Properties predicted by machine learning (not simulated directly).

Crystal, Symmetry, System, Theory, Remark, Result
β-Ga₂O₃(001) covered by Re₂P, -, -, ML-r2SCAN, -, interface energy 1.85 J/m²
orthorhombic In₂Te₃O₁₂, "Pbcn, orthorhombic", (1 0 1) face, ML-RPBE, -, adsorption energy of H by RPBE -1.12 eV
orthorhombic Ga₃SbS₃, "Pmm2, orthorhombic", temperature: 300, ML-r2SCAN+rVV10, -, mean lattice thermal conductivity with one isotope of each element at 300 K by the Boltzmann equation in r2SCAN 7.9 W/(m K)
monoclinic Pd₆PbCeO₁₆, "Cm, monoclinic", -, ML-r2SCAN, -, predicted band gap 0.89 eV
amorphous germanium oxynitride (GeO1.263N0.491), -, -, an ML model of a learned potential, -, density 3.74 g/cm³
rhombohedral Al₂FeCu₂LiO₆, "R3̄m, rhombohedral", -, ML-r2SCAN+U, -, bulk modulus 166 GPa
monoclinic CuTeSe₄, "P2/c, monoclinic", -, ML-r2SCAN+rVV10, -, shear modulus 12.8 GPa
Pm-3m HoMg(100) on R-3m CdCl2(0001), -, -, ML-r2SCAN+rVV10 with HSE06 band edges, this method failed a lab check; 4f levels left out, electron barrier 0.49 eV